Calculated results with some random noise added

Q: What does approximate HSE06 give for N at an O site in ferroelectric orthorhombic HfO2?
A: The transition level above valence band (+1/0) is 1.79 eV.

Q: What does approximate HSE06 give for F on O's site next to Ga on Sn's site in alpha-SnO in P4/nmm?
A: The +2/0 charge-state transition energy above the VBM is 0.22 eV.

Task: estimate the approximate HSE06 result for a complex of one Sc atom in place of a host Si atom and Ga occupying one Si site at nearest-neighbour separation in 4H-SiC in P63mc.
Answer: transition level above valence band (0/-1) 0.01 eV

Task: estimate the approximate HSE06 result for the Zn_Si-Cu_i pair in diamond cubic Si in Fd-3m.
Answer: +1/0 ionization level above the VBM 0.15 eV